Estimates, from a fitted model

For each compound: ML-estimated compression modulus [GPa]; ML-estimated coefficient of linear thermal expansion [ppm/K]
Mn5Si0.57P0.43B2: 170, 11.9
TbH3: 90, 13.2
Co1 Ni1 Re1 Ru1: 280, 8.5
RhBr2.7Cl0.3: 23, 23.1
Fe1.05Te0.8Se0.2: 36, 17.3
Nd1 O3 Ru1: 180, 9.1
As1 O19 V6 Yb1: 65, 7.0
CeNi2Pb2: 80, 16.1
Ba2H3ClO6: 39, 26.7
Ir4 P12 Y1: 180, 6.7
Zr2.4Lu0.6Fe: 90, 9.8
Sr3La3Lu2PO13: 120, 10.5
Au2Ge0.0476Pb0.9034: 100, 18.9
Br4 Cs2 Pb1: 11, 35.7
P2Pb1.94Sr0.06O7: 60, 14.7
Eu1 Y2: 24, 17.2
Na3TbS3O12: 45, 20.5
Ce2 Ga12 Ta1: 90, 15.5
Eu3 K5 Rb2 S14 Si3: 29, 20.7
Sr3Fe3As5F13: 49, 16.5
Cr1 Ge4 O10 Sr1: 90, 5.8
Ru1 Si4: 160, 8.2
Cr2 Ti1 V4 (C2/m): 170, 8.6
Mg0.13Fe0.87O: 160, 11.4